Predictions of a model fitted to DFT for known or invented materials

With ML-r²SCAN with HSE06's shift, we obtain for amorphous P8Te80S12 (remark: a learned potential made the glass; this method failed a lab check) an estimated Tauc gap of 0.52 eV. With ML-r²SCAN with HSE06's shift, we obtain for amorphous hafnium silicon zirconium strontium oxide (Hf0.6Si0.27Zr0.08Sr0.05O1.95) (remark: a learned potential made the glass; this method failed a lab check) an estimated Tauc gap of 5.64 eV. With ML-r²SCAN with HSE06's shift, we obtain for amorphous Si32.3B6.2O36.9N24.6 (remark: a learned potential made the glass; this method failed a lab check) an estimated Tauc gap of 5.25 eV. Calculations on amorphous Ta-Zr-O (cation ratio Ta:Zr = 91:9) with ML-r²SCAN with HSE06's shift (remark: a learned potential made the glass; this method failed a lab check) yield an estimated Tauc gap of 4.67 eV. Calculations on amorphous Ta67Bi23Ni6Zn4 oxide with ML-r²SCAN with HSE06's shift (remark: a learned potential made the glass; this method failed a lab check) yield an estimated Tauc gap of 4.31 eV. With ML-r²SCAN with HSE06's shift, we obtain for amorphous Hf-Zr-Zn-O (cation ratio Hf:Zr:Zn = 78:15:7) (remark: a learned potential made the glass; this method failed a lab check) an estimated Tauc gap of 5.32 eV. With ML-r²SCAN with HSE06's shift, we obtain for amorphous (Si0.97Zr0.03)O2 (remark: a learned potential made the glass; this method failed a lab check) an estimated Tauc gap of 6.72 eV. Calculations on amorphous Zr23.9Hf8.2Sc3.6O54.1N10.3 with ML-r²SCAN with HSE06's shift (remark: a learned potential made the glass; this method failed a lab check) yield an estimated Tauc gap of 3.81 eV. Calculations on amorphous La43Hf38Zr19 oxide with ML-r²SCAN with HSE06's shift (remark: a learned potential made the glass; this method failed a lab check) yield an estimated Tauc gap of 5.33 eV. Calculations on amorphous Al33Hf6.8O54.8N5.4 with ML-r²SCAN with HSE06's shift (remark: a learned potential made the glass; this method failed a lab check) yield an estimated Tauc gap of 5.20 eV. Calculations on amorphous As7Ga53Si40 with ML-r²SCAN with HSE06's shift (remark: a learned potential made the glass; this method failed a lab check) yield an estimated Tauc gap of 1.12 eV. With ML-r²SCAN with HSE06's shift, we obtain for amorphous zirconium tin zinc oxide (Zr0.55Sn0.36Zn0.09O1.91) (remark: a learned potential made the glass; this method failed a lab check) an estimated Tauc gap of 4.11 eV.